Surrogate-model predictions

[ML-predicted HSE06] 3C-SiC, Mo_C + V_C complex in the -2 charge state: kinetic barrier to long-range diffusion = 4.64 eV